ML-r2SCAN with HSE06 band edges predicts that Mo on Nb's site in AlNbO4 in C2/m (remark: further charges may be stable) has a (+1/0) defect level above the top of the valence band of 3.7 eV.

ML-r2SCAN with HSE06 band edges gives S_Lu in KLuZnS3 in Cmcm, No. 63 (remark: further charges may be stable) a (+1/0) defect level above the top of the valence band of 1.0 eV.

ML-HSE predicts that Ir_Zn in ZnSiAs2 in I-42d, No. 122 (remark: further charges may be stable) has a (+1/0) defect level above the top of the valence band of 0.5 eV.

ML-HSE predicts that O_i in zircon-type HoVO4 (remark: further charges may be stable; 4f levels left out) has a (+1/0) defect level above the top of the valence band of 1.0 eV.